# Approximate values from a learned model for materials that may not exist (not first-principles results)

Calculations on a Hf₃AlN(001)/V₂MoO₈(010) stack with ML-r²SCAN+rVV10 with HSE06 band edges (remark: this method failed a lab check) yield a φ_Bn of -0.2 eV. With ML-r²SCAN+rVV10 with HSE06 band edges, we obtain for a SrHg(110)/Cu₂CdSnTe₄(001) stack (remark: this method failed a lab check) a φ_Bn of 0.1 eV. With ML-r²SCAN+rVV10 with HSE06 band edges, we obtain for a Ti₃AlN(100)/SnO₂(100) stack, coincidence cell 2 (remark: this method failed a lab check) a φ_Bn of -0.5 eV. Calculations on a Co₂MnSi(110)/cubic CdS(110) stack with ML-r²SCAN+rVV10 with HSE06 band edges (remark: this method failed a lab check) yield a φ_Bn of -0.2 eV.